Estimates, from a fitted model

# ML-estimated Debye temperature θ_D [kelvin]; ML-estimated thermal conductivity [W/(m K)]
HoHS₂O₈, 374 2.38
PdGa₂ (C2/c, No. 15), 265 43.4
Ba₀.₈₅Rh₄P₉.₆Lu₂.₄, 382 3.62
LaGe2Ir3, 334 22.1
Fe₀.₆₄Cr₀.₃₆Sb₂ (Pnnm, No. 58), 290 2.48
La₀.₀₃Sr₀.₉₇Pt₄Ge₁₂, 196 7.9
Pt₃YSr, 225 18.8
FeAl₀.₀₁₉₃Se₀.₉₄₃₇ (P4/nmm, No. 129), 205 4.58
TaSi₅Pd, 481 15.8
YSe₃, 218 8.5
NbGe, 417 15.6
Al₄LuSr₃Si₄, 332 11.6
CrMnFeCoSi, 507 7.1
SmGe₃Pd₅, 256 9.9
Nb₂GeRh, 345 11.2
Zr₂Fe₀.₃₁Pd₀.₆₉, 223 8.3
CoMgGe₂O₆, 530 4.80
CuMn₂Sr₂P₂O₂, 314 2.51
DyErGe, 265 5.6
Cu₂InBO₆, 442 5.4
C6Br6, 168 2.70
V₀.₁₄Nb₀.₈₆, 273 30.3
NdGd₄Ge₄, 257 1.62
Ta₃Si, 283 12.5
FeSCl, 260 4.95
ZnHfN₂, 412 6.9
Cu₇Mg₄S₆, 338 1.36
InPdMg (F4̄3m, No. 216), 239 62
WB₄.₁₆Ge₀.₀₄, 777 55
Al₅CoSc (P4/mmm, No. 123), 601 51
VNa₅Si₂S₉, 280 1.05
ZrTiTa, 183 14.8